Estimates for ideal, clean interfaces

Task: estimate the surrogate r²SCAN+rVV10 result for a film of face-centered cubic Ag(110) on tetragonal Cu$_2$HgSiTe$_4$(103) (remark: this method failed a lab check: work of separation).
Answer: work of separation 1.2 J/m²